Estimated by a model fitted to DFT

[estimated r2SCAN+rVV10] WSi₂ (110) on top of rhombohedral InSe (0001) (remark: this method failed a lab check: work of separation): work per unit area to separate the interface into two free surfaces = 0.7 J/m²